Crystal & Space group & Theory & Real part of the dielectric function at 633 nm \\
\hline
Sr$_{2}$HoGa$_{6}$Ag$_{2}$Pd & Pmm2 & ML-r2SCAN & -4 \\